A fitted model's guesses for possibly hypothetical materials:

Calculations on CaPtP$_2$O$_8$ (P$\bar{3}$m1, no. 164) with ML-r2SCAN shifted to the HSE06 gap yield a n(E ⊥ c) at 589 nm of 1.9. Calculations on NiAuF6 (R-3) with ML-r2SCAN+U shifted to the HSE06 gap yield a n(E ⊥ c) at 589 nm of 2.3. With ML-r2SCAN+rVV10 shifted to the HSE06 gap, we obtain for K$_4$AlInP$_6$N$_2$ (R$\bar{3}$m, no. 166) a n(E ⊥ c) at 589 nm of 2.8. With ML-r2SCAN+rVV10 shifted to the HSE06 gap, we obtain for Fr$_6$NaInSb$_4$H$_4$ (R3m, no. 160) a n(E ⊥ c) at 589 nm of 3.0. Calculations on CuPd2AlO6 (R3) with ML-r2SCAN shifted to the HSE06 gap yield a n(E ⊥ c) at 589 nm of 3.5. Calculations on BaMg4Te5 (I4/mmm) with ML-r2SCAN shifted to the HSE06 gap + spin-orbit coupling yield a n(E ⊥ c) at 589 nm of 3.0. With ML-r2SCAN+U shifted to the HSE06 gap, we obtain for Sr$_3$NbMoRuCl$_3$O$_8$ (I4mm, no. 107) a n(E ⊥ c) at 589 nm of 2.3. With ML-r2SCAN+rVV10 shifted to the HSE06 gap, we obtain for RbEuBrF2 (P4/mbm) a n(E ⊥ c) at 589 nm of 1.7. With ML-r2SCAN+rVV10 shifted to the HSE06 gap, we obtain for Li$_2$CrInO$_4$ (P$\bar{6}$m2, no. 187) a n(E ⊥ c) at 589 nm of 2.0. With ML-r2SCAN shifted to the HSE06 gap, we obtain for Ca2SnS3 (P-3m1) a n(E ⊥ c) at 589 nm of 2.8. With ML-r2SCAN+U shifted to the HSE06 gap, we obtain for Cs$_3$MoF$_8$ (I$\bar{4}$2m, no. 121) a n(E ⊥ c) at 589 nm of 1.6. With ML-r2SCAN+rVV10 shifted to the HSE06 gap, we obtain for Rb$_4$Pr$_3$YS$_8$ (R$\bar{3}$m, no. 166) a n(E ⊥ c) at 589 nm of 2.3. Calculations on Rb$_2$FeBiSe$_4$O$_{16}$ (R3, no. 146) with ML-r2SCAN shifted to the HSE06 gap yield a n(E ⊥ c) at 589 nm of 1.8. Calculations on K$_2$GeTe$_3$O$_{12}$ (R$\bar{3}$m, no. 166) with ML-r2SCAN shifted to the HSE06 gap yield a n(E ⊥ c) at 589 nm of 1.8. With ML-r2SCAN+rVV10 shifted to the HSE06 gap, we obtain for Ca$_6$N$_3$I$_2$Cl (P$\bar{3}$m1, no. 164) a n(E ⊥ c) at 589 nm of 2.3. With ML-r2SCAN shifted to the HSE06 gap, we obtain for Cd(OH)Cl (P63mc) a n(E ⊥ c) at 589 nm of 1.9. With ML-r2SCAN shifted to the HSE06 gap, we obtain for Ca$_{10}$MnSn$_4$O$_{11}$F$_4$ (I4/mmm, no. 139) a n(E ⊥ c) at 589 nm of 2.4. Calculations on Li$_2$TcBr$_6$ (R$\bar{3}$, no. 148) with ML-r2SCAN+rVV10 shifted to the HSE06 gap yield a n(E ⊥ c) at 589 nm of 2.4. Calculations on AsGaI$_4$ (I$\bar{4}$, no. 82) with ML-r2SCAN+rVV10 shifted to the HSE06 gap yield a n(E ⊥ c) at 589 nm of 2.8. Calculations on Rb$_3$CaCl$_5$ (I4/mcm, no. 140) with ML-r2SCAN+U+rVV10 shifted to the HSE06 gap yield a n(E ⊥ c) at 589 nm of 1.6. With ML-r2SCAN+U shifted to the HSE06 gap, we obtain for YNpTl$_2$Ga$_2$Br$_{12}$ (I4$_1$/amd, no. 141) a n(E ⊥ c) at 589 nm of 1.9. With ML-r2SCAN+rVV10 shifted to the HSE06 gap, we obtain for Rb$_2$KCd$_2$Cl$_7$ (I4/mmm, no. 139) a n(E ⊥ c) at 589 nm of 1.7. Calculations on Fr2Se2 (P-62m) with ML-r2SCAN+rVV10 shifted to the HSE06 gap yield a n(E ⊥ c) at 589 nm of 1.9. With ML-r2SCAN+rVV10 shifted to the HSE06 gap, we obtain for ordered Na$_{2.5}$K$_{0.5}$Bi (P$\bar{6}$m2, no. 187) a n(E ⊥ c) at 589 nm of 3.3. Calculations on K$_2$Y$_2$SiPb$_3$I$_{10}$ (P$\bar{3}$m1, no. 164) with ML-r2SCAN+rVV10 shifted to the HSE06 gap yield a n(E ⊥ c) at 589 nm of 2.6. Calculations on CsKCl$_2$F$_2$ (I4mm, no. 107) with ML-r2SCAN+rVV10 shifted to the HSE06 gap yield a n(E ⊥ c) at 589 nm of 1.5. Calculations on Sn$_2$GeO$_6$ (P$\bar{6}$, no. 174) with ML-r2SCAN shifted to the HSE06 gap yield a n(E ⊥ c) at 589 nm of 2.0. With ML-r2SCAN+U shifted to the HSE06 gap, we obtain for HgCoF$_6$ (R$\bar{3}$, no. 148) a n(E ⊥ c) at 589 nm of 1.9. Calculations on Ag$_3$Fe(CN)$_6$ (silver hexacyanoferrate(III)) (P$\bar{3}$1m, no. 162) with ML-r2SCAN shifted to the HSE06 gap yield a n(E ⊥ c) at 589 nm of 1.9. Calculations on RbNaY2Be4F16 (R32) with ML-r2SCAN shifted to the HSE06 gap yield a n(E ⊥ c) at 589 nm of 1.4. Calculations on Ba3Sc2O6 (I4/mmm) with ML-r2SCAN+U shifted to the HSE06 gap yield a n(E ⊥ c) at 589 nm of 2.0. With ML-r2SCAN+rVV10 shifted to the HSE06 gap, we obtain for Ba$_6$P$_3$I$_2$Cl (P$\bar{3}$m1, no. 164) a n(E ⊥ c) at 589 nm of 2.8.